Values estimated by a neural network for possibly hypothetical materials (not simulated directly):

Q: What does ML-HSE give for Tl4Sn3O12 (P-1)?
A: The predicted band gap is 1.08 eV.

Task: estimate the ML-HSE result for SrLi2Gd2H2O6 (Pnma, no. 62).
Answer: predicted band gap 5.74 eV

Q: What does ML-HSEsol give for K8Ag8In7AlCl40 (P-1, no. 2)?
A: The predicted band gap is 3.39 eV.

Task: estimate the ML-QSGW result for Ba6HfMg4Hg2O14 (Cm, no. 8).
Answer: predicted band gap 5.08 eV

Q: What does ML-G0W0 with spin-orbit coupling give for K10CaZnPb3Cl20 (C2/m, no. 12)?
A: The predicted band gap is 5.98 eV.

Task: estimate the ML-HSE result for KNaMgGeO4 (Pca21, no. 29).
Answer: predicted band gap 5.32 eV

Q: What does ML-HSE give for Mg10Cd4GeSe16 (Pma2)?
A: The predicted band gap is 2.12 eV.

Task: estimate the ML-GW (G0W0@r2SCAN) result for Mg6Hg7SnTe7Se7 (R3, no. 146).
Answer: predicted band gap 1.06 eV

Task: estimate the ML-HSE result for NaHgScTeSe2 (R3m, no. 160).
Answer: predicted band gap 1.07 eV

Q: What does ML-HSE give for Ca2AlNbO6 (calcium aluminum niobium oxide) (P63mc, no. 186)?
A: The predicted band gap is 4.56 eV.

Task: estimate the ML-HSE result for Fe9Si12B3O40NH8 (P1, no. 1).
Answer: predicted band gap 3.37 eV

Task: estimate the ML-HSE result for NaLiZrS3 (sodium lithium zirconium sulfide) (C2, no. 5).
Answer: predicted band gap 2.42 eV